# Estimates from a network trained on simulations for possibly hypothetical materials (not first-principles results)

With ML-r²SCAN+rVV10, we obtain for orthorhombic SrBaCdP₂ in Cmc2₁ (at 300 K) a phonon thermal conductivity of 2.29 W/m-K.
With ML-DFT-r2SCAN, we obtain for tetragonal ordered NiAgSn₀.₅Si₀.₅ in P4mm an interband imaginary permittivity ε″ at 3 eV of 11.4.
With ML-DFT-r2SCAN, we obtain for monoclinic Sc₂PtSi₃ in P2₁/m a single-crystal elastic constant C12 of 85 GPa.
With ML-DFT-r2SCAN, we obtain for orthorhombic BaAg₆In₆ in Immm an average sound speed v_avg of 1.97 km s⁻¹.
With ML-r²SCAN shifted to the HSE06 gap, we obtain for orthorhombic BaYAgS₃ in Cmcm an ideal solar conversion efficiency of a 0.5 micron thick PV cell without phonon-assisted absorption of 3.1 %.
Calculations on the (101) facet of tetragonal AgPtAuF₆ in P4₂nm (from the bulk band edges) with ML-DFT-HSE06 yield a conduction band minimum below the vacuum level of 5.72 eV.
With ML-DFT-r2SCAN, we obtain for hexagonal Zr₆Si₂B in P6̄2m a single-crystal elastic constant C44 of 98.3 GPa.
With ML-DFT-r2SCAN, we obtain for orthorhombic Hf₃Be₈Nb₃B₄ in Immm an abs. cross section per particle volume (small sphere in water, 400–700 nm) of 14.7 μm²/μm³.